Values estimated by a neural network for possibly hypothetical materials

trigonal BaVSe$_4$ (P31c) was studied in ML-r2SCAN+rVV10, quasi-harmonic to first order, where its mean linear thermal expansion at 300 K by r2SCAN equals 17.0 10⁻⁶/K.
Within ML-r2SCAN+rVV10, Rb2Bi2Rh3Se3S4 (P-3) is found to have a mean linear thermal expansion at 300 K of 13.0 ppm/K.